# Machine-learning estimates for possibly hypothetical materials

Within ML-HSE06, a (100)-oriented surface of C3H5NO2SZn in P212121 (from the bulk band edges) is found to have an ionization potential (IP) of 6.79 eV.
Within ML-HSE06, a (100)-oriented surface of NbNdO4 in P2/c (from the bulk band edges) (remark: 4f levels left out) is found to have an ionization potential (IP) of 7.69 eV.
Within ML-r2SCAN, the (111) surface of Ra2SiO4 in P213 (from the bulk band edges) is found to have an ionization potential (IP) of 4.04 eV.
Within ML-r2SCAN, a (100)-oriented surface of BaClSF in P4/nmm (from the bulk band edges) is found to have an ionization potential (IP) of 5.45 eV.